ML estimates for materials that may not exist (not first-principles results)

1. ZrGe7O16 (space group No. 5): ML-r2SCAN max. phononic bandgap width 167 cm-1
2. K3LaS3 (space group No. 12): ML-r2SCAN Poisson's ratio ν 0.30
3. CaAu6Al4 (space group No. 187): ML-r2SCAN formation energy with SOC -0.5 eV atom⁻¹
4. Ca2FeOsO6 (space group P21/m): ML-r²SCAN+U shifted to the HSE06 gap real part of the complex refractive index at 589 nm 2.8
5. Tm2Rh3Al5 (space group No. 72): ML-r2SCAN optical absorption per unit volume of a small spherical particle in water between 400 and 700 nm 18 μm²/μm³
6. IrPTe (space group No. 29): ML-r2SCAN band gap Eg neglecting spin-orbit coupling (r2SCAN) 1.1 eV
7. Y2AlBSb4S12 (space group P1): ML-r2SCAN elastic stiffness constant C11 55 GPa
8. Ce2ZrN3 (space group Immm): ML-r2SCAN atomic volume 15 Å³ per atom